Surrogate-model predictions

estimated r²SCAN+rVV10 predicts that orthorhombic lanthanum yttrium oxide (110) on a monoclinic nickel tungstate (120) substrate has an ideal work of separation of 1.67 J/m^2.

estimated r²SCAN+rVV10 predicts that CuAl2-structured ditantalum boride (101) covered by iridium(111) (remark: this method has passed no lab check, and failed one on pairs that react) has an ideal work of separation of 5.41 J/m^2.

estimated r²SCAN+rVV10 predicts that cubic lithium chloride (100) on a trigonal thulium oxysulfide (01-11) substrate has an ideal work of separation of 0.66 J/m^2.

estimated r²SCAN+rVV10 gives tetragonal lanthanum oxychloride (001) on a rhombohedral TlErS2(0001) substrate an ideal work of separation of 0.18 J/m^2.

estimated r²SCAN+rVV10 predicts that orthorhombic perovskite-structured lanthanum indate (100) covered by rhodium(001) (remark: this method failed a lab check: a work of adhesion's change between two substrates) has an ideal work of separation of 2.12 J/m^2.

estimated r²SCAN+rVV10 predicts that BaO-ended cubic perovskite-structured barium titanate (001) covered by CuZn(110) (remark: this method failed a lab check: a work of adhesion's change between two substrates) has an ideal work of separation of 0.67 J/m^2.

estimated r²SCAN+rVV10 gives monoclinic alumina(100) on a cubic cobalt chromite (110) substrate an ideal work of separation of 0.87 J/m^2.

estimated r²SCAN+rVV10 gives orthorhombic gadolinium scandate (100) on a tetragonal barium titanate (110) substrate an ideal work of separation of 2.7 J/m^2.

estimated r²SCAN+rVV10 gives cubic niobium(110) on a hexagonal tantalum diboride (10-12) substrate an ideal work of separation of 4.36 J/m^2.

estimated r²SCAN+rVV10 gives rhombohedral PdCoO2(0001) on a hexagonal molybdenum ditelluride (0001) substrate (remark: this method failed a lab check: work of separation) an ideal work of separation of 2.27 J/m^2.

estimated r²SCAN+rVV10 predicts that P63/m Nb3S4(10-10) on P-6m2 GaSe(0001) (remark: this method failed a lab check: work of separation) has an ideal work of separation of 0.76 J/m^2.

estimated r²SCAN+rVV10 predicts that P6/mmm BaAg5(10-10) on R-3m NaHF2(11-20) (remark: this method failed a lab check: work of separation) has an ideal work of separation of 0.51 J/m^2.

estimated r²SCAN+rVV10 gives silicon carbide (110) (zinc blende type) covered by nickel monoaluminide (110) (remark: this method failed its lab check) an ideal work of separation of 2.85 J/m^2.

estimated r²SCAN+rVV10 predicts that Imm2 Cu2GeTe3(010) on Pm-3m TiTc(110) has an ideal work of separation of 2.25 J/m^2.

estimated r²SCAN+rVV10 predicts that tetragonal Ti3Ge(110) on a cubic TbHg(100) substrate has an ideal work of separation of 2.82 J/m^2.

estimated r²SCAN+rVV10 predicts that cubic tantalum nitride (100) on a monoclinic tantalum triselenide (10-1) substrate has an ideal work of separation of 0.97 J/m^2.